In place of calculations or measurements, all entries below give a machine-learned model's estimate of what the named method would yield. Some random noise has been added.

Property: segregation energy (negative when the best interface site is more stable than a site inside the semiconductor); system: YPt2 on Si(110) with the Be_Si substitutional defect at the interface (remark: an idealized interface); ML-estimated r2SCAN value: -1.87 eV.
If you need the impurity-modified work of separation for Pd(111)/corundum-type In2O3(11-20) with 4.4 atoms of C per square nanometre between film and substrate (remark: not checked against measurements), ML-estimated r2SCAN gives about 1.4 J/m2.
Based on ML-estimated HSE06, the interstitial-to-cluster binding energy for the vacancy-dopant cluster Ga4V in silicon with interstitial Mn attached (remark: all defects neutral) is estimated at 1.74 eV.
In this work, the neutral complex binding energy for the 1NN complex of the Mn_Sn substitutional defect with Y occupying one Sn site in litharge-type SnO at the ML-estimated HSE06 level is 0.37 eV.
We report the ML-estimated r2SCAN interface segregation energy (lowest-energy interface site minus semiconductor bulk site) for an interstitial C atom located at the Ge(001)/amorphous PrYO3 boundary (remark: an idealized interface; a learned potential made the glass) as about -2.3 eV.
Within the ML-estimated r2SCAN+rVV10 approximation, the work of separation (relaxed separated slabs minus the joined interface, per unit area, with the impurity on its preferred side) for the Bi(0001)/YB6(111) (calcium hexaboride structure) interface with 8.7 atoms/nm² of Cl (remark: this method has passed no lab check, and failed one on pairs that react) takes the value about 0.36 J/m2.
Based on ML-estimated r2SCAN, the interface segregation energy (referenced to the dopant inside the semiconductor, negative if the best interface site attracts it) for a single Be atom replacing Ge at the interface that Ge(110) forms with In (remark: an idealized interface) is estimated at about -0.2 eV.
Applied to the ZnS2V cluster in Ge, ML-estimated HSE06 gives the total association energy (energy released when the vacancy and all dopants come together, all species neutral) as about 5.28 eV.
